| Compound | Symmetry | Method | Cohesion energy [eV/atom] |
|---|---|---|---|
| La₆Mg₅Zn₁₀ | No. 217 | ML-r²SCAN | 2.49 |
| Ni₃Ge₂ | No. 164 | ML-r²SCAN | 4.56 |
| Al₃Co₄Si₆Rh₂ | No. 25 | ML-r²SCAN | 5.10 |
| Au10H12O2S4Zr | P-1 | ML-r2SCAN+rVV10 | 3.45 |
| Sr₆Mn₂As₂Te₅ | No. 1 | ML-r2SCAN+rVV10 | 4.02 |
| SrLaAsTe | No. 131 | ML-r2SCAN+rVV10 | 4.74 |
| ScNbSnC | No. 164 | ML-r²SCAN | 6.04 |
| ZrCuNiSn | No. 47 | ML-r²SCAN | 4.68 |
| ScInN | No. 59 | ML-r²SCAN | 5.01 |
| Cs₁₄Ba₇Nb₃Al₅O₂₆ | No. 6 | ML-r2SCAN+rVV10 | 5.02 |
| Zr3Ga4 | Cmcm | ML-r²SCAN | 4.69 |
| SrGeAgAs | No. 129 | ML-r²SCAN | 3.38 |